Surrogate-model predictions

| Formula | Space group | System | Method | Remark | Result |
|---|---|---|---|---|---|
| bulk 2H-MoS2 | - | Na substituting for Mo next to Si replacing a Mo atom | ML-estimated HSE06 | shallow levels aren't counted | transition level below conduction band (-2/-3) 0.37 eV |
| w-AlN | - | Y_Al substitution beside substitutional Ta on the Al sublattice | ML-estimated HSE06 | shallow levels aren't counted | distance of the -1/-2 level below the conduction band 0.13 eV |
| o-HfO2 | Pca21 | F substituting for O paired with vanadium at an interstitial site | ML-HSE06 | shallow levels aren't counted | transition level below conduction band (-2/-3) 0.45 eV |
| 3C-SiC | - | Cr at an interstitial site with Te on the C sublattice as its nearest neighbour | surrogate HSE06 | shallow levels aren't counted | +3/+2 thermodynamic level below the CBM 1.28 eV |
| C | Fd-3m | P_C-H_i pair | ML-HSE06 | shallow levels aren't counted | distance of the +1/0 level below the conduction band 3.08 eV |
| hafnon, HfSiO4 | - | Se on O's site next to Ti on Hf's site | ML-HSE06 | shallow levels aren't counted | distance of the +2/+1 level below the conduction band 5.73 eV |
| sinoite (Si2N2O) | - | cobalt interstitial paired with an iron atom at an interstitial site | ML-estimated HSE06 | shallow levels aren't counted | +2/+1 level below the conduction band minimum 4.33 eV |
| α-quartz SiO2 | - | Te on O's site next to interstitial F | ML-estimated HSE06 | shallow levels aren't counted | ε(+1/0) measured down from the conduction band edge 4.78 eV |